Machine-learning estimates, not calculations

| compound | space group | system | method | result |
|---|---|---|---|---|
| 4H-SiC | P63mc | first-neighbour pair formed by a single Li atom replacing C and K at an interstitial site | surrogate HSE06 | binding energy (positive if they attract) (Li_C(-3) + K_i(+1) → Li_C–K_i(-2)) 2.1 eV |
| α-Al2O3 | - | As on O's site next to interstitial K | ML-predicted HSE06 | defect-pair binding energy for As_O(+4) + K_i(+1) → As_O–K_i(+5) -0.91 eV |
| o-HfO2 | Pca21 | arsenic substituting for hafnium next to rhenium replacing a hafnium atom | ML-predicted HSE06 | energy released by the reaction As_Hf(-1) + Re_Hf(-2) → As_Hf–Re_Hf(-3) 0.32 eV |
| α-quartz SiO2 | - | interstitial C next to interstitial O | ML-predicted HSE06 | binding energy (attraction positive) for C_i(+1) + O_i(0) → C_i–O_i(+1) 3.32 eV |
| h-BN | - | 1NN complex of Hf substituting for B with Si substituting for B | ML-predicted HSE06 | fixed-charge binding energy for Hf_B(+1) + Si_B(0) → Hf_B–Si_B(+1) 0.6 eV |
| Ge-I | - | substitutional carbon dopant adjacent to vanadium at an interstitial site | ML-estimated HSE06 hybrid DFT | pairing energy (neutral defects, positive if bound) 0.43 eV |